Estimated by a model fitted to DFT

Q: What does ML-r²SCAN+rVV10 give for a LiAlSi(110) (F-43m)/Lu2Sn2O7(110) (Fd-3m) junction?
A: The work of separation is 1.61 J/m².

Q: What does ML-r²SCAN+rVV10 give for a Th(100) (Fm-3m)/Nb3Au(110) (Pm-3n) junction?
A: The work of separation is 3.34 J/m².

Q: What does ML-r²SCAN+rVV10 give for a Pt3Si(11-1) (C2/m)/YGe3(010) (Cmcm) junction?
A: The work of separation is 3.24 J/m².

Q: What does ML-r²SCAN+rVV10 give for a Sr(0001) (P63/mmc)/Co(0001) (P63/mmc) junction?
A: The work of separation is 2.23 J/m².

Task: estimate the ML-r²SCAN+rVV10 result for Fm-3m HoS(100) on Pnma LaGaO3(100) (remark: this method failed a lab check: work of separation).
Answer: work of separation 1.48 J/m²

Q: What does ML-r²SCAN+rVV10 give for Pm-3m PrB6(111) on Fm-3m YB12(111)?
A: The work of separation is 3.09 J/m².

Q: What does ML-r²SCAN+rVV10 give for a HoMg(100) (Pm-3m)/Ca3Ti2O7(100) (Cmc21) junction (remark: this method failed a lab check: work of separation)?
A: The work of separation is 2.13 J/m².

Task: estimate the ML-r²SCAN+rVV10 result for F-43m BP(111)B on P21/c PrCuS2(001).
Answer: work of separation 1.15 J/m²

Task: estimate the ML-r²SCAN+rVV10 result for a TiRu(111) (Pm-3m)/MgPd(110) (Pm-3m) junction.
Answer: work of separation 3 J/m²

Task: estimate the ML-r²SCAN+rVV10 result for an YCo5(10-10) (P6/mmm)/Ga2O3(01-12) (R-3c) junction (remark: this method failed a lab check: work of separation).
Answer: work of separation 2.38 J/m²

Q: What does ML-r²SCAN+rVV10 give for P21 HfZrO4(10-2) [ferroelectric hafnia (210)] on Pcca BiGaO3(001)?
A: The work of separation is 1.56 J/m².

Q: What does ML-r²SCAN+rVV10 give for a Ti2N(110) (P42/mnm)/Nb3Pt(111) (Pm-3n) junction?
A: The work of separation is 4.59 J/m².

Q: What does ML-r²SCAN+rVV10 give for P42/mnm MgTa2O6(100) on R-3m BaSiF6(11-20)?
A: The work of separation is 0.53 J/m².

Task: estimate the ML-r²SCAN+rVV10 result for an AuBr(001) (P42/ncm)/CaMg2Sb2(0001) (P-3m1) junction.
Answer: work of separation 0.37 J/m²

Task: estimate the ML-r²SCAN+rVV10 result for a Sm(0001) (P63/mmc)/HfMo2(100) (Fd-3m) junction.
Answer: work of separation 3.49 J/m²

Q: What does ML-r²SCAN+rVV10 give for a V2C(010) (Pbcn)/TaO2(100) (P42/mnm) junction?
A: The work of separation is 3.49 J/m².

Q: What does ML-r²SCAN+rVV10 give for Pt3Sn(111) on Sc-ended ScB2(0001) (aluminium diboride structure) (remark: this method has passed no lab check, and failed one on pairs that react)?
A: The work of separation is 4.34 J/m².

Task: estimate the ML-r²SCAN+rVV10 result for P-3m1 Sm2O2Se(01-11) on F-43m GaAs(100).
Answer: work of separation 0.72 J/m²

Q: What does ML-r²SCAN+rVV10 give for a MoS2(0001) (R3m)/SrCaGe(001) (Pnma) junction?
A: The work of separation is 0.74 J/m².

Task: estimate the ML-r²SCAN+rVV10 result for Fm-3m Al(111) on Pnma Ni2Ge(100).
Answer: work of separation 2.86 J/m²

Q: What does ML-r²SCAN+rVV10 give for a ZrH2(112) (I4/mmm)/TmIn3(100) (Pm-3m) junction?
A: The work of separation is 2.09 J/m².

Task: estimate the ML-r²SCAN+rVV10 result for a ZrB12(111) (Fm-3m)/InGaSb2(001) (P-4m2) [zincblende (100)] junction (remark: this method failed a lab check: work of separation).
Answer: work of separation 1.72 J/m²

Task: estimate the ML-r²SCAN+rVV10 result for a Mo2GaC(0001) (P63/mmc)/BP(111)B (F-43m) junction (remark: this method failed a lab check: work of separation).
Answer: work of separation 3.5 J/m²

Q: What does ML-r²SCAN+rVV10 give for a NiSi(011) (Pnma)/Ag2F(01-11) (P-3m1) junction?
A: The work of separation is 2.22 J/m².

Q: What does ML-r²SCAN+rVV10 give for an In(101) (I4/mmm)/TaRu(101) (P4/mmm) junction?
A: The work of separation is 2.73 J/m².

Task: estimate the ML-r²SCAN+rVV10 result for a Nb(100) (Im-3m)/W(100) (Pm-3n) junction.
Answer: work of separation 5.5 J/m²

Q: What does ML-r²SCAN+rVV10 give for a Nb3Al2C(110) (P4132)/KYS2(0001) (R-3m) junction (remark: this method failed a lab check: work of separation)?
A: The work of separation is 0.67 J/m².

Task: estimate the ML-r²SCAN+rVV10 result for a MgI2(0001) (P-3m1)/ZrO2(001) (P42/nmc) junction.
Answer: work of separation 0.28 J/m²

Task: estimate the ML-r²SCAN+rVV10 result for a Mo(111) (Im-3m)/HfMo2(111) (Fd-3m) junction.
Answer: work of separation 5.31 J/m²

Task: estimate the ML-r²SCAN+rVV10 result for a TaO2(101) (P42/mnm)/Co(0001) (P63/mmc) junction.
Answer: work of separation 2.8 J/m²

Task: estimate the ML-r²SCAN+rVV10 result for P6/mmm YCu5(10-10) on I4/mmm NbGa3(112).
Answer: work of separation 2.77 J/m²

Task: estimate the ML-r²SCAN+rVV10 result for a SiTe2(01-11) (P-3m1)/PtGe(001) (Pnma) junction.
Answer: work of separation 1.14 J/m²